Machine-learning estimates, not calculations

At the ML-predicted r2SCAN+rVV10 level, the cubic RhSi(110)/tetragonal BiOI(001) interface (remark: this method failed a lab check: work of separation) shows an ideal work of separation (W_sep) of 0.31 J/m².